# Estimates from a network trained on simulations for real and hypothetical materials (not calculations)

We ran ML-HSE06 + spin-orbit coupling on the interface of Si₁₋ₓGeₓ (x = 0.59375) with Al₀.₅Ga₀.₅As₀.₂₅P₀.₇₅, (001) orientation, at the in-plane lattice constant of Ge (remark: this method failed a lab check) and found that its electron barrier from the first layer into the second is 0.08 eV.